Output of a DFT surrogate for known or invented materials (not simulated directly).

ML-RPBE run on tetragonal MnFe3SiSn4Ir(001) slab (space group P4/nmm) finished: adsorption energy of CO calculated with the RPBE functional = -0.7 eV
ML-RPBE run on orthorhombic Ti4CrN2(130) slab (space group Cmcm) finished: nitrogen adsorption energy calculated with the RPBE functional = -2.5 eV
ML-RPBE run on D8m Cr5Si3(001) slab finished: adsorption energy of OH calculated with the RPBE functional = -1.0 eV
an ML model of the study of adsorption in HSE06+D4 (starting from r2SCAN's structures) run on tetragonal Ir2SiP2(001) slab (space group I4/mmm) finished: ΔE_ads of Cl (HSE06-D4) = -1.0 eV
an ML model of the study of adsorption in HSE06 (starting from r2SCAN's structures) run on tetragonal Y2TaTi5N6(001) slab (space group P4/mmm) finished: E_ads(F) from HSE06 = -2.6 eV
an ML model of the study of adsorption in HSE06+D4 (starting from r2SCAN's structures) run on YPt3 (space group Pm-3m), (210) surface finished: ΔE_ads of N (HSE06-D4) = 0.1 eV
an ML model of the study of adsorption in HSE06+D4 (starting from r2SCAN's structures) run on cubic Ga8Sb7N(100) slab (space group F-43m) finished: ΔE_ads of O (HSE06-D4) = 0.3 eV
ML-RPBE run on tetragonal Cs2Nb8O11(001) slab (space group I4/mmm) finished: oxygen adsorption energy calculated with the RPBE functional = 0.4 eV
an ML model of the study of adsorption in HSE06 (starting from r2SCAN's structures) run on tetragonal MgRuZn(001) slab (space group P4/nmm) finished: E_ads(H) from HSE06 = -0.2 eV
ML-RPBE run on orthorhombic GeZr4W3(001) slab (space group Pmmm) finished: hydrogen adsorption energy calculated with the RPBE functional = -0.9 eV
ML-r2SCAN meta-GGA run on monoclinic ScSb8Au3(100) slab (space group C2) finished: energy of nitrogen adsorption with the regularized-restored SCAN (r²SCAN) functional = 0.5 eV
ML-RPBE run on monoclinic Sc6P5Se(201) slab (space group C2/m) finished: nitrogen adsorption energy calculated with the RPBE functional = 0.6 eV
an ML model of the study of adsorption in HSE06+D4 (starting from r2SCAN's structures) run on monoclinic CdIn4O7(100) slab (space group C2/c) finished: ΔE_ads of F (HSE06-D4) = 1.1 eV
ML-RPBE run on monoclinic Co7Ge3(20-1) slab (space group C2/m) finished: oxygen adsorption energy calculated with the RPBE functional = 0.2 eV
ML-RPBE run on monoclinic RbTaS5(101) slab (space group P21/c) finished: hydrogen adsorption energy calculated with the RPBE functional = 0.6 eV
ML-r2SCAN meta-GGA run on tetragonal ordered Hf0.2Zr0.8Fe(110) slab (space group P4/mmm) finished: energy of oxygen adsorption with the regularized-restored SCAN (r²SCAN) functional = -2.8 eV
ML-RPBE run on cubic Ti3SeN3(100) slab (space group I-43m) finished: oxygen adsorption energy calculated with the RPBE functional = 0.1 eV
an ML model of the study of adsorption in HSE06+D4 (starting from r2SCAN's structures) run on hexagonal PrAuIn(11-22) slab (space group P-62m) finished: ΔE_ads of H (HSE06-D4) = -0.7 eV
ML-RPBE run on triclinic C4H4CuIN2S(10-3) slab (space group P-1) finished: adsorption energy of OH calculated with the RPBE functional = 0.7 eV
an ML model of the study of adsorption in HSE06 (starting from r2SCAN's structures) run on tetragonal ordered BeTe0.8Se0.2(101) slab (space group I-4m2) finished: E_ads(H) from HSE06 = 1.1 eV
ML-BEEF-vdW, on RPBE's structures run on rhombohedral ClCo3Al2(10-11) slab (space group R-3m) finished: BEEF-vdW-computed energy of adsorption for OOH = 3.1 eV
an ML model of the study of adsorption in HSE06+D4 (starting from r2SCAN+rVV10's structures) run on Mn2NbGa6Sn3O12 (space group P21), (001) surface finished: CO adsorption energy (HSE06+D4) = -0.4 eV
ML-RPBE run on VMo4 (space group R-3m), (10-17) surface finished: sulfur adsorption energy calculated with the RPBE functional = -2.7 eV
ML-RPBE run on tetragonal TiNi4Pt4(110) slab (space group I4/mmm) finished: hydrogen adsorption energy calculated with the RPBE functional = -0.4 eV
ML-RPBE run on cubic Cu(111) slab (space group Fm-3m) finished: oxygen adsorption energy calculated with the RPBE functional = 1.0 eV
ML-r2SCAN meta-GGA run on Sc2AgAu3 (space group P4mm), (111) surface finished: CO adsorption energy (r2SCAN) = -1.2 eV
ML-RPBE run on orthorhombic NaSc4Ga6Au2(011) slab (space group Pmm2) finished: nitrogen adsorption energy calculated with the RPBE functional = -1.1 eV
an ML model of the study of adsorption in HSE06 (starting from r2SCAN's structures) run on cubic Ti7TaN8(100) slab (space group Fm-3m) finished: E_ads(O) from HSE06 = -0.9 eV
ML-RPBE run on tetragonal Zn4In4Cu3PtRh4(101) slab (space group P-42m) finished: nitrogen adsorption energy calculated with the RPBE functional = 0.9 eV
an ML model of the study of adsorption in HSE06 (starting from r2SCAN's structures) run on cubic Hf2Ti3Fe6Te3C9(100) slab (space group Pm-3m) finished: E_ads(H) from HSE06 = -0.6 eV
ML-r2SCAN meta-GGA run on orthorhombic Sr3Au4Ga4(001) slab (space group Immm) finished: NH3 adsorption energy (r2SCAN) = -0.8 eV
ML-RPBE run on triclinic Sr3VSb3(10-1) slab (space group P-1) finished: hydrogen adsorption energy calculated with the RPBE functional = 0.3 eV